Typical ML-estimated elastic constant C33 of CsV(HO2)2: 33.8 gigapascals